Neural-network predictions for materials that may not exist (not simulated directly):

| crystal | space group | theory | resistivity–mean free path product along the worst axis [×10⁻¹⁶ Ω m²] |
|---|---|---|---|
| trigonal Sc9Al3O2 | P-3m1 | ML-r2SCAN+rVV10 | 26.7 |
| monoclinic Y3Co2Rh2Au2 | C2/m | ML-DFT-r2SCAN | 36.0 |